Neural-network predictions for known or invented materials

When tetragonal ordered Sn0.6Ge0.4 in No. 141 is calculated with ML-r²SCAN, the modulus of rigidity is 29.0 GPa.

We ran ML-HSE06+SOC on In0.4375Al0.3125Ga0.25P/Al0.5Ga0.5As0.25P0.75 on GaAs(001) (remark: this method failed a lab check) and found that its conduction band offset (second layer relative to the first layer) is -0.19 eV.